Within ML-r²SCAN+U, Fe1 La1 Mo1 O6 (P312) is found to have a static permittivity of 47.
Cd1 Mn1 Se2 (Pna2₁) was studied in ML-r2SCAN meta-GGA, where its static permittivity equals 9.
Within ML-r2SCAN meta-GGA, BaYGa3O7 (Cmm2) is found to have a static permittivity of 12.
LiCeO₂(PO₄)·4H₂O (P4/n) was studied in ML-r²SCAN and r²SCAN+rVV10, where its static permittivity equals 9.